Estimates for ideal, clean interfaces

ML-estimated r2SCAN+rVV10 predicts that tetragonal BaTiO3(100) on an orthorhombic InS(100) substrate has a work of separation of 0.44 J/m2.
ML-estimated r2SCAN+rVV10 predicts that cubic LaN(100) on a cubic InAs(100) substrate has a work of separation of 1.08 J/m2.
ML-estimated r2SCAN+rVV10 gives tetragonal Ba2Nb5O9(001) on a cubic Ti2C(100) substrate a work of separation of 3.6 J/m2.
ML-estimated r2SCAN+rVV10 gives I41/amd Mo2N(100) on P-3m1 Ni2In3(0001) a work of separation of 2.24 J/m2.
ML-estimated r2SCAN+rVV10 gives palmierite-type Ba3P2O8(0001) on a cubic Ba2MgWO6(111) substrate a work of separation of 1.55 J/m2.
ML-estimated r2SCAN+rVV10 predicts that tetragonal CuAl2(101) on a rhombohedral KLaO2(10-14) substrate (remark: this method failed a lab check: work of separation) has a work of separation of 0.94 J/m2.
ML-estimated r2SCAN+rVV10 predicts that α-Pt2Si(101) on a monoclinic MgMoO4(010) substrate (remark: this method failed a lab check: work of separation) has a work of separation of 0.37 J/m2.
ML-estimated r2SCAN+rVV10 predicts that tetragonal NbTe4(110) on an anti-Ruddlesden–Popper Ca4Bi2O(001) substrate (remark: this method failed a lab check: work of separation) has a work of separation of 0.51 J/m2.
ML-estimated r2SCAN+rVV10 gives monoclinic AlGa3N4(010) [wurtzite (11-20)] on a fergusonite NdNbO4(010) substrate a work of separation of 2.01 J/m2.
ML-estimated r2SCAN+rVV10 gives cubic NiAl(111) on a cubic Si(111) substrate (remark: this method failed a lab check: work of separation) a work of separation of 3.92 J/m2.
ML-estimated r2SCAN+rVV10 gives monoclinic PbTi3O7(100) on a tetragonal CuGaS2(110) substrate a work of separation of 0.64 J/m2.
ML-estimated r2SCAN+rVV10 predicts that tetragonal PtS(101) on an α-CdP2(010) substrate has a work of separation of 0.71 J/m2.
ML-estimated r2SCAN+rVV10 gives orthorhombic CrB(010) on a trigonal Ag2F(10-10) substrate a work of separation of 2.95 J/m2.
ML-estimated r2SCAN+rVV10 predicts that cubic TiN(100) on a rhombohedral Sr2NI(11-20) substrate (remark: this method failed a lab check: work of separation) has a work of separation of 0.57 J/m2.
ML-estimated r2SCAN+rVV10 predicts that B2 HoRh(110) on an orthorhombic K2PtS2(011) substrate (remark: this method failed a lab check: work of separation) has a work of separation of 0.97 J/m2.
ML-estimated r2SCAN+rVV10 gives fcc Cu(111) on a hexagonal CrSi2(10-10) substrate (remark: this method failed a lab check: work of separation) a work of separation of 2.97 J/m2.
ML-estimated r2SCAN+rVV10 gives hexagonal PdTe(0001) on an orthorhombic Y3TaO7(110) substrate (remark: this method failed a lab check: work of separation) a work of separation of 0.91 J/m2.
ML-estimated r2SCAN+rVV10 predicts that tetragonal Sr2ZnN2(001) on a rhombohedral NaInS2(10-14) substrate has a work of separation of 1.05 J/m2.
ML-estimated r2SCAN+rVV10 predicts that tetragonal AlInAs2(100) [zincblende (110)] on a tetragonal SrS2(001) substrate has a work of separation of 1.44 J/m2.
ML-estimated r2SCAN+rVV10 predicts that cubic PtAl(100) on a hexagonal Pt2Ge(10-10) substrate has a work of separation of 3.08 J/m2.
ML-estimated r2SCAN+rVV10 gives trigonal Ti6O(0001) on a tetragonal Ni3P(101) substrate a work of separation of 4.83 J/m2.
ML-estimated r2SCAN+rVV10 gives monoclinic Ta2Te3(20-1) on a chalcopyrite CuAlTe2(110) substrate (remark: this method failed a lab check: work of separation) a work of separation of 0.2 J/m2.
ML-estimated r2SCAN+rVV10 predicts that I4/mmm In(101) on I4/mmm Sr2TiO4(110) (remark: this method failed a lab check: work of separation) has a work of separation of 0.64 J/m2.
ML-estimated r2SCAN+rVV10 gives rock-salt KH(100) on a cubic FeS2(100) substrate a work of separation of 0.44 J/m2.